# Values estimated by a neural network for materials that may not exist (not first-principles results)

ML-r2SCAN+rVV10 with HSE06 band edges run on Ag₂MoS₄ (P4̄2m, #111), H at an interstitial site (Hᵢ), in the growth that favours it most (remark: further charges may be stable) finished: formation energy with Fermi level at valence band top (charge 0) = 1.60 eV
ML-r2SCAN with HSE06 band edges run on Mg2SiSe4 (Pnma), Fe on Mg's site, in the growth that favours it most (remark: further charges may be stable) finished: formation energy with Fermi level at valence band top (charge 0) = 0.15 eV
ML-r2SCAN with HSE06 band edges run on Ta2In2Pt4Se13 (P21), Br on Se's site, in the growth that favours it most (remark: further charges may be stable) finished: formation energy with Fermi level at valence band top (charge 0) = 1.23 eV
ML-r2SCAN+rVV10 with HSE06 band edges run on Ag₂GaAlTe₄ (I4̄, #82), As on the Te site (As_Te), in the growth that favours it most (remark: further charges may be stable) finished: formation energy with Fermi level at valence band top (charge 0) = 1.10 eV
ML-r2SCAN with HSE06 band edges run on Eu₃BC₃ (P4/mmm, #123), Eu vacancy defect (Vac_Eu), in the growth that favours it most (remark: further charges may be stable) finished: formation energy with Fermi level at valence band top (charge 0) = 3.43 eV
ML-r2SCAN with HSE06 band edges run on InGaP₂ (I4̄2d, #122), Pd on the In site (Pd_In), in the growth that favours it most (remark: further charges may be stable) finished: formation energy with Fermi level at valence band top (charge 0) = 2.28 eV
ML-r2SCAN+rVV10 with HSE06 band edges run on Ge₄Se₉ (Pca2₁, #29), Cl on the Se site (Cl_Se), in the growth that favours it most (remark: further charges may be stable) finished: formation energy with Fermi level at valence band top (charge 0) = 1.35 eV
ML-r2SCAN with HSE06 band edges run on Gd₂Mg₂O₅ (P1̄, #2), Mg vacancy defect (Vac_Mg), in the growth that favours it most (remark: further charges may be stable) finished: formation energy with Fermi level at valence band top (charge 0) = 3.55 eV